Predictions of a model fitted to DFT for known or invented materials:

| compound | space group | method | remark | result |
|---|---|---|---|---|
| ThFe2Co2B | Cmm2, No. 35 | ML-DFT (r2SCAN) | - | estimated band gap 0.0 eV |
| LaPd5 deposited on 6H-SiC(000-1) | - | ML-r2SCAN with HSE06 band edges | this method failed a lab check | electron barrier 1.1 eV |
| film of Cu3Au(111) on Al-terminated γ-LiAlO2-type LiAlO2(101) | - | ML-r2SCAN+rVV10 | this method failed a lab check | work of separation 1.2 J/m² |
| Na5TaWS8 | P-4, No. 81 | ML-hybrid DFT (HSE06) | - | electronic permittivity 3.9 |